Machine-learning estimates, not calculations

{"formula": "rhombohedral Ni3Se2 (01-12)/B2 HoRh (100) interface", "xc": "estimated r²SCAN+rVV10", "work of separation [J/m²]": 2.9}
{"formula": "rhombohedral KSmS2 (10-14)/tetragonal SnO2 (101) interface", "xc": "estimated r²SCAN+rVV10", "work of separation [J/m²]": 1}
{"formula": "bcc W (110)/hexagonal AuSn (10-11) interface", "xc": "estimated r²SCAN+rVV10", "work of separation [J/m²]": 3}
{"formula": "film of Ce (001) on B-terminated TiB2 (0001)", "xc": "estimated r²SCAN+rVV10", "remark": "this method has passed no lab check, and failed one on pairs that react", "work of separation [J/m²]": 5.1}
{"formula": "AlB2-type ThNi2 (10-10)/cubic ZnS (110) interface", "xc": "estimated r²SCAN+rVV10", "remark": "this method failed a lab check: work of separation", "work of separation [J/m²]": 1.9}
{"formula": "cubic SrTiO3 (100)/hexagonal MgTe (11-20) interface", "xc": "estimated r²SCAN+rVV10", "work of separation [J/m²]": 0.8}
{"formula": "P4/mmm FePt(101) on Pbam Y4C5(100)", "xc": "estimated r²SCAN+rVV10", "work of separation [J/m²]": 2}
{"formula": "film of Sn (100) on Ti2N (110)", "xc": "estimated r²SCAN+rVV10", "remark": "this method has passed no lab check, and failed one on pairs that react", "work of separation [J/m²]": 2.7}
{"formula": "cubic TiNiSn (110)/pyrite-type RuSe2 (100) interface", "xc": "estimated r²SCAN+rVV10", "work of separation [J/m²]": 2.4}
{"formula": "cubic TiRu (111)/TaN (11-20) (P-6m2) interface", "xc": "estimated r²SCAN+rVV10", "work of separation [J/m²]": 4}
{"formula": "tetragonal WSi2 (001)/cubic V3Si (110) interface", "xc": "estimated r²SCAN+rVV10", "work of separation [J/m²]": 5}
{"formula": "rhombohedral PdCoO2 (01-15)/fcc Au (100) interface", "xc": "estimated r²SCAN+rVV10", "work of separation [J/m²]": 2.2}
{"formula": "P-3m1 SiTe2(0001) on Immm LiC(101)", "xc": "estimated r²SCAN+rVV10", "remark": "this method failed a lab check: work of separation", "work of separation [J/m²]": 0.3}
{"formula": "film of Au (111) on LiF (001)", "xc": "estimated r²SCAN+rVV10", "remark": "this method failed a lab check: a work of adhesion's change between two substrates", "work of separation [J/m²]": 0.4}
{"formula": "Pm-3m PdCu3(100) on Pm-3m HoTl(110)", "xc": "estimated r²SCAN+rVV10", "work of separation [J/m²]": 3}
{"formula": "hexagonal ZrNi3 (10-11)/fcc Co (100) interface", "xc": "estimated r²SCAN+rVV10", "work of separation [J/m²]": 4.1}